Machine-learning estimates, not calculations

{"compound": "fluorite CaF2", "system": "K_Ca-Mn_i complex", "method": "ML-HSE06", "remark": "shallow levels aren't counted", "position of the +3/+2 level above the VBM [eV]": 1.49}
{"compound": "diamond cubic Si", "system": "Zn on Si's site next to interstitial Fe", "method": "ML-estimated HSE06", "reaction energy gain for Zn_Si(0) + Fe_i(+1) → Zn_Si–Fe_i(+1) [eV]": 1.14}
{"compound": "β-Ga2O3", "system": "single In atom replacing Ga next to Mo on the Ga sublattice", "method": "ML-predicted HSE06", "binding energy for In_Ga(0) + Mo_Ga(+1) → In_Ga–Mo_Ga(+1) [eV]": -0.01}
{"compound": "HfZrO4", "space_group": "Pc", "system": "Mg substituting for Hf paired with a N_i interstitial, an ordered alloy", "method": "ML-HSE06", "remark": "shallow levels aren't counted", "+2/+1 level relative to the VBM [eV]": 1.15}
{"compound": "monoclinic ZrO2", "system": "extra H atom between lattice sites with one Mn atom in place of a host Zr atom as its nearest neighbour", "method": "ML-estimated HSE06", "energy released by the reaction Mn_Zr(-2) + H_i(+1) → Mn_Zr–H_i(-1) [eV]": 0.84}
{"compound": "h-BN", "space_group": "P63/mmc", "system": "1NN complex of a single B interstitial with interstitial Cr", "method": "estimated HSE06", "binding energy with pair and constituents neutral [eV]": 4.18}
{"compound": "4H-SiC", "space_group": "P63mc", "system": "Al_C-Lu_Si pair", "method": "estimated HSE06", "remark": "shallow levels aren't counted", "+1/0 thermodynamic level (from VBM) [eV]": 0.97}
{"compound": "alpha-quartz SiO2", "space_group": "P3221", "system": "Ag_Si-C_O pair", "method": "ML-estimated HSE06", "binding energy (positive if they attract) (Ag_Si(-1) + C_O(+2) → Ag_Si–C_O(+1)) [eV]": 7.93}
{"compound": "anatase TiO2", "system": "extra Mn atom between lattice sites directly beside an interstitial Cu atom", "method": "surrogate HSE06", "remark": "shallow levels aren't counted", "transition level above valence band (+2/+1) [eV]": 3.19}
{"compound": "GaAs", "system": "interstitially diffusing Cu [+2], zinc-blende", "method": "ML-r2SCAN", "rate-limiting migration barrier [eV]": 0.4}
{"compound": "Cu2O", "space_group": "Pn-3m", "system": "one Hf atom in place of a host Cu atom as a nearest neighbour of Al substituting for Cu", "method": "estimated HSE06", "binding energy of the neutral pair [eV]": -0.05}
{"compound": "rock-salt MgO", "system": "nearest-neighbor pair of interstitial magnesium and a carbon interstitial", "method": "ML-HSE06", "binding energy for C_i(-1) + Mg_i(+2) → C_i–Mg_i(+1) [eV]": 2.23}